Rough figures, taken from calculations and perturbed at random

| Formula | Case | Method | Remark | Result |
|---|---|---|---|---|
| α-Al2O3 | mobile interstitial P carrying total charge +5 | approximate HSE06 | r2SCAN's barrier changed by +0.91 eV from the smaller supercell to the larger, so it may not be converged in the cell's size | migration energy (in all three dimensions) 3.55 eV |
| monoclinic HfO2 | 1NN complex of Ti occupying one Hf site with the O vacancy | approximate HSE06 | - | binding energy of the pair in charge state +1 0.95 eV |
| low quartz (SiO2) | nearest-neighbor pair of P at a Si site and B on the Si site | approximate HSE06 | the host may rearrange around B_Si–P_Si(-2) | 0/-2 thermodynamic level (from VBM) 6.16 eV |